Surrogate-model predictions for possibly hypothetical materials:

| formula | functional | remark | Schottky barrier Φp [eV] |
|---|---|---|---|
| In2AsP(110) covered by AuCu | ML-r2SCAN with HSE06 band edges | this method failed a lab check | 0.69 |
| CdTe(110) covered by Y5Si3 | ML-r2SCAN with HSE06 band edges | this method failed a lab check | 1.36 |